1. face-centered cubic thorium (111)/tetragonal AlGaAs2 (112) [zincblende (110)] interface: ML-r²SCAN+rVV10 dipole potential step across the interface -0.76 eV
2. cubic potassium chloride (110)/monoclinic lanthanum tantalate (100) interface: ML-r²SCAN+rVV10 dipole potential step across the interface -0.38 eV
3. tetragonal zirconium dihydride (101)/tetragonal manganese(II) fluoride (100) interface: ML-r²SCAN+rVV10 dipole potential step across the interface -0.95 eV
4. Fm-3m Li2O(111) on Ibam SiS2(010): ML-r²SCAN+rVV10 dipole potential step across the interface 0.05 eV